Predictions of a model fitted to DFT (not first-principles results):

With ML-r2SCAN, we obtain for Ga2MnRh3 (#65) a bulk modulus under hydrostatic loading of 204 GPa.

With ML-r2SCAN+rVV10, we obtain for PdC10N2H10Cl6 (#2) a bulk modulus under hydrostatic loading of 14 GPa.

Calculations on Ba2CrSbO6 (C2/m) with ML-r2SCAN+U yield a bulk modulus under hydrostatic loading of 142 GPa.

Calculations on ScAlP (#67) with ML-r2SCAN+rVV10 yield a bulk modulus under hydrostatic loading of 94 GPa.

With ML-r2SCAN+U, we obtain for Ac3NiGa2O9 (P-3m1) a bulk modulus under hydrostatic loading of 181 GPa.

With ML-r2SCAN, we obtain for YPdPb (#189) a bulk modulus under hydrostatic loading of 93 GPa.

Calculations on Li2S2O7 (#2) with ML-r2SCAN yield a bulk modulus under hydrostatic loading of 28 GPa.

With ML-r2SCAN+U+rVV10, we obtain for (NH4)2VO(As2O7) (P4bm) a bulk modulus under hydrostatic loading of 38 GPa.

With ML-r2SCAN, we obtain for Ca2Ti3CoAs4 (#115) a bulk modulus under hydrostatic loading of 75 GPa.

Calculations on Mg2Al3GaCu12Pd (#25) with ML-r2SCAN yield a bulk modulus under hydrostatic loading of 129 GPa.

Calculations on Y5Cr2O12 (#31) with ML-r2SCAN+U yield a bulk modulus under hydrostatic loading of 151 GPa.

With ML-r2SCAN, we obtain for Er8Tl9In3F36 (#167) a bulk modulus under hydrostatic loading of 44 GPa.

Calculations on YZnIn2Cu2Al2 (Cc) with ML-r2SCAN yield a bulk modulus under hydrostatic loading of 84 GPa.

With ML-r2SCAN, we obtain for Nb2W3Ta4 (#164) a bulk modulus under hydrostatic loading of 234 GPa.

With ML-r2SCAN, we obtain for Sr2Al3Zn2 (#12) a bulk modulus under hydrostatic loading of 45 GPa.

Calculations on V5MoRu2 (#139) with ML-r2SCAN yield a bulk modulus under hydrostatic loading of 246 GPa.